Properties predicted by machine learning:

When Ga-doped Rh at 450 K is calculated with ML-DFT-r2SCAN, the Gibbs energy of GB segregation is -0.33 eV. When one iridium and one ruthenium atom with their lattice sites swapped in HfRuIrSn (F-43m) (charge: 0) is calculated with ML-DFT-r2SCAN, the defect formation energy E_form of a closely spaced antisite pair is -0.19 eV.